ML-r2SCAN with HSE06 band edges gives VNi₂/germanium (111) (remark: this method failed a lab check) an electron barrier height of 0.60 eV.
ML-r2SCAN+rVV10 with HSE06 band edges predicts that c-BN (110) with a MgPd (110) overlayer (remark: this method failed a lab check) has an electron barrier height of 2.63 eV.
ML-r2SCAN+U predicts that HgCoP2O7 [P-1] has a mh* of 9.6 mₑ.
ML-r2SCAN with HSE06's shift gives amorphous Ge₀.₂₄Si₀.₁₅Te₀.₅₃Se₀.₀₈ (remark: a learned potential made the glass; this method failed a lab check) an estimated E_Tauc of 0.76 eV.
ML-r2SCAN predicts that Sr₁₂Zr₃SiB₂O₂₃ [#167] (evaluated at temperature T = 300 K) has an isotope-pure lattice thermal conductivity (LTC) of 1.59 W/(m K).
ML-r2SCAN with HSE06's shift gives amorphous Ta₀.₃₇In₀.₂₇Se₀.₃₆ (remark: a learned potential made the glass; this method failed a lab check) an estimated E_Tauc of 1.72 eV.
an ML model of a dielectric-dependent hybrid+SOC predicts that SrZrO3/BaSnO3 on Ba0.5Sr0.5Hf0.5Sn0.5O3(001) (remark: this method failed a lab check) has a barrier height for electrons going from SrZrO₃ to BaSnO₃ of -2.85 eV.
ML-r2SCAN gives the (1 0 0) face of Nb₂C [#227] a work function Φ of 3.84 eV.